Surrogate-model predictions

rhombohedral LaCuO₃(011̄2)/orthorhombic InPO₄(011) by surrogate r2SCAN+rVV10 (remark: this method failed a lab check: work of separation) -> work of separation W_sep 1.8 J m⁻²
rhombohedral SbI₃(0001)/hexagonal BN(0001) by surrogate r2SCAN+rVV10 -> work of separation W_sep 0.3 J m⁻²
Pm-3m SrTl(111) on P42/nmc HfO2(101) by surrogate r2SCAN+rVV10 (remark: this method failed a lab check: work of separation) -> work of separation W_sep 1.1 J m⁻²
Fm-3m KF(100) on R-3c LaAlO3(01-12) by surrogate r2SCAN+rVV10 -> work of separation W_sep 0.7 J m⁻²
P4/nmm ZrSiSe(001) on P4/mmm TiAl(110) by surrogate r2SCAN+rVV10 -> work of separation W_sep 1.3 J m⁻²
cubic ZrRh₃(100)/rhombohedral Pd₂₀Te₇(112̄0) by surrogate r2SCAN+rVV10 -> work of separation W_sep 3.5 J m⁻²
hexagonal V₂AlC(0001)/orthorhombic TlAgTe(001) by surrogate r2SCAN+rVV10 (remark: this method failed a lab check: work of separation) -> work of separation W_sep 2.3 J m⁻²
cubic CoSi(111)/orthorhombic CoGe₂(110) by surrogate r2SCAN+rVV10 -> work of separation W_sep 3.6 J m⁻²
monoclinic Ta₂Te₃(201̄)/tetragonal Sr₄As₂O(001) by surrogate r2SCAN+rVV10 (remark: this method failed a lab check: work of separation) -> work of separation W_sep 0.6 J m⁻²
hexagonal Zr₃Al₃C₅(0001)/tetragonal Nb₅Te₄(110) by surrogate r2SCAN+rVV10 -> work of separation W_sep 1.3 J m⁻²
P42/mnm CoGa3(111) on P63/mmc Zr2InN(0001) by surrogate r2SCAN+rVV10 -> work of separation W_sep 3.7 J m⁻²
I4/m Ti5Te4(110) on Pm-3m HfRu(100) by surrogate r2SCAN+rVV10 -> work of separation W_sep 2.5 J m⁻²
P-421c Pd4Se(001) on Fm-3m SrO(100) by surrogate r2SCAN+rVV10 (remark: this method failed a lab check: work of separation) -> work of separation W_sep 1.8 J m⁻²
Fm-3m Pd(100) on Fd-3m MgIn2S4(100) by surrogate r2SCAN+rVV10 (remark: this method failed a lab check: work of separation) -> work of separation W_sep 2.1 J m⁻²
Ni(001) deposited on TiC(110) by surrogate r2SCAN+rVV10 (remark: this method has passed no lab check, and failed one on pairs that react) -> work of separation W_sep 5 J m⁻²
Fddd TiSi2(010) on Cmc21 Si2N2O(010) by surrogate r2SCAN+rVV10 (remark: this method failed a lab check: work of separation) -> work of separation W_sep 2.3 J m⁻²
P42/mnm TiO2(100) on Fddd RuAl2(111) by surrogate r2SCAN+rVV10 -> work of separation W_sep 1.6 J m⁻²
Li(110) deposited on Sn-ended Ti₂SnC(0001) by surrogate r2SCAN+rVV10 (remark: this method has passed no lab check, and failed one on pairs that react) -> work of separation W_sep 2.3 J m⁻²
cubic TiRu(100)/tetragonal CdSnAs₂(100) by surrogate r2SCAN+rVV10 (remark: this method failed a lab check: work of separation) -> work of separation W_sep 2.8 J m⁻²
hexagonal Nb₂GaC(101̄0)/cubic CdSe(110) by surrogate r2SCAN+rVV10 (remark: this method failed a lab check: work of separation) -> work of separation W_sep 1 J m⁻²
δ-Ni₂Si(101)/orthorhombic PdGe(101) by surrogate r2SCAN+rVV10 -> work of separation W_sep 3.4 J m⁻²
tetragonal K₂PdCl₄(001)/cubic In₂O₃(100) by surrogate r2SCAN+rVV10 -> work of separation W_sep 0.9 J m⁻²
orthorhombic Pd₃Te₂(110)/orthorhombic Rb₂S₃(100) by surrogate r2SCAN+rVV10 (remark: this method failed a lab check: work of separation) -> work of separation W_sep 0.8 J m⁻²
trigonal TiSe₂(0001)/orthorhombic Fe₃C(010) by surrogate r2SCAN+rVV10 -> work of separation W_sep 1.8 J m⁻²
monoclinic Al₂O₃(100)/tetragonal AlInAs₂(112) [zincblende (110)] by surrogate r2SCAN+rVV10 -> work of separation W_sep 0.4 J m⁻²
tetragonal Pd₄Se(100)/tetragonal Ca₃BN₃(110) by surrogate r2SCAN+rVV10 (remark: this method failed a lab check: work of separation) -> work of separation W_sep 2 J m⁻²
kagome CoSn(0001)/γ′-Cu₃Al(100) by surrogate r2SCAN+rVV10 -> work of separation W_sep 3.8 J m⁻²
La(001) on ZnAl2O4(001) (spinel structure) by surrogate r2SCAN+rVV10 (remark: this method failed a lab check: a work of adhesion's change between two substrates) -> work of separation W_sep 1.7 J m⁻²
hexagonal TaSi₂(0001)/cubic TiIr₃(111) by surrogate r2SCAN+rVV10 -> work of separation W_sep 5.5 J m⁻²
hexagonal Hf(0001)/triclinic Nb₂Se₉(010) by surrogate r2SCAN+rVV10 (remark: this method failed a lab check: work of separation) -> work of separation W_sep 3.3 J m⁻²
Cc Cu2GeS3(010) on F-43m TaRuSb(110) by surrogate r2SCAN+rVV10 -> work of separation W_sep 2 J m⁻²
rhombohedral GeTe(112̄0)/PbFCl-type BaHCl(001) by surrogate r2SCAN+rVV10 -> work of separation W_sep 0.3 J m⁻²